Learned estimates of DFT results for real and hypothetical materials:

When Fddd Sc2Se3(001) on I4/mcm CsN3(101), fit 2 is calculated with ML-r2SCAN+rVV10 with HSE06 band edges, the ΔEv (Sc2Se3 relative to CsN3) is 1.98 eV.
When GaAg2YS4 (P1) is calculated with ML-r2SCANh, the static k value is 12.6.
We ran an ML model of a dielectric-dependent hybrid + SOC on PbHf0.25Ti0.75O3/LaScO3 on KTaO3(001) (remark: this method failed a lab check) and found that its ΔEc (LaScO3 relative to PbHf0.25Ti0.75O3) is 2.80 eV.
We ran ML-DFT (r2SCAN) on Sn3In9Sc8Ba9B12N18 (P3m1) and found that its shear modulus is 44.2 GPa.
We ran ML-r2SCAN+rVV10 on Pb2Cs2Cl5F (Amm2) and found that its effective mass (holes) is 0.33 mₑ.
When P42/mnm SnO2(100) on Fd-3m ZnGa2O4(110) is calculated with ML-r2SCAN+rVV10 (remark: this method failed a lab check), the work of separation (WoS) is 1.66 J m⁻².
We ran ML-HSEsol on CuGd2KS4 (Cmcm) and found that its clamped-ion dielectric permittivity ε(∞) is 5.51.
When Mn3Ti on amorphous ZrO2 with 7 O/nm² between them is calculated with ML-DFT (r2SCAN) (remark: a learned potential made the glass; this method failed a lab check), the effective workfunction Φ_eff is 4.17 eV.
When a dilute Co solute in Ir (Fm-3m) is calculated with ML-DFT (r2SCAN), the dissolution energy from the elemental solute is 0.12 eV.
We ran ML-r2SCAN with HSE06's shift on Si36Te12Se52 glass (remark: a learned potential made the glass; this method failed a lab check) and found that its estimated E_Tauc is 2.13 eV.
We ran ML-hybrid DFT (HSE06) on a (110)-oriented surface of YBaON (Pca21) (from the bulk band edges) and found that its E_vac − E_VBM is 2.75 eV.
We ran ML-DFT (r2SCAN) on the interface between Ho and β-Ga2O3(001) and found that its interface energy E_int is -6.63 J m⁻².
We ran ML-HSE06 + SOC on In0.1875Al0.375Ga0.4375As/InAs on InAs(110) (remark: this method failed a lab check) and found that its ΔEc (InAs relative to In0.1875Al0.375Ga0.4375As) is -0.28 eV.
When 36.1Al2O3·63.9HfO2 glass is calculated with ML-r2SCAN+rVV10 (remark: a learned potential made the glass), the per-atom formation energy is -3.48 eV atom⁻¹.
When the single-layer MoTe2/NiAl(110) interface is calculated with ML-r2SCAN+rVV10, the unrelaxed work of adhesion is 0.78 J m⁻².
When lanthanum dissolved at low concentration in fcc aluminum is calculated with ML-DFT (r2SCAN), the dissolution energy from the elemental solute is 0.45 eV.
We ran ML-r2SCAN+rVV10 with HSE06 band edges on a P63/mmc BN(0001)/R-3 MnTiO3(0001) junction and found that its ΔEv (BN relative to MnTiO3) is -1.84 eV.
When magnesium-site calcium (CaMg) in BiMgSr2Sb (Cmc21) is calculated with ML-r2SCAN+rVV10 with HSE06 band edges (remark: further charges may be stable), the trap level Et − Ev (−/0) is 1.50 eV.
When In2SiTe (I-42d) is calculated with ML-r2SCAN and r2SCAN+rVV10, the clamped-ion dielectric permittivity ε(∞) is 12.0.
We ran an ML model of a dielectric-dependent hybrid + SOC on the interface of β-AlGaO3 with β-AlGa0.75In0.25O3 on β-Al0.75Ga1.25O3(010) (remark: this method failed a lab check) and found that its ΔEv (β-AlGaO3 relative to β-AlIn0.25Ga0.75O3) is 0.06 eV.
We ran ML-DFT (r2SCAN) on Ti4GaC3 (P63/mmc) and found that its plasma energy ħω_p is 3.13 eV.
We ran ML-r2SCAN with HSE06's shift on 63.4SiO2·29GeO2·4.8P2O5·2.7B2O3 glass (remark: a learned potential made the glass; this method failed a lab check) and found that its estimated E_Tauc is 5.95 eV.
When the interface between AuSb2 and Ga2AsSb(001) is calculated with ML-DFT (r2SCAN), the interface energy E_int is 0.58 J m⁻².
When the (010) surface of HgZn4Te4S (Imm2) (from the bulk band edges) is calculated with ML-r2SCAN+rVV10, the E_vac − E_VBM is 5.34 eV.
We ran ML-r2SCAN+rVV10 on Eu2Rb4FrSb3 (P42mc) and found that its estimated band gap Eg is 0.36 eV.
When Cu2YAlO4 (P-3m1) is calculated with ML-DFT (r2SCAN), the static k value is 11.1.
When amorphous Ge57As20Te10Sb13 is calculated with ML-r2SCAN+rVV10 (remark: a learned potential made the glass), the elastic modulus (E) is 49.5 GPa.
We ran ML-r2SCAN+rVV10 on Tl2AgCuBr4 (I-42m) and found that its electron effective mass m* is 0.49 mₑ.
We ran ML-RPBE on the (103) surface of Ag3Zn2 (I4/mmm) and found that its ΔE_ads(N2) at the RPBE level is 1.44 eV.
We ran ML-DFT (r2SCAN) on the interface between WC and GaN(000-1) and found that its interface energy E_int is 2.36 J m⁻².
When Zr3Pd2 (R-3m) is calculated with ML-DFT (r2SCAN), the intrinsic resistivity at 300 K is 48 μΩ·cm.
When Sc2Te2O9 (Fdd2) is calculated with ML-hybrid DFT (HSE06), the E_form is -1.97 eV atom⁻¹.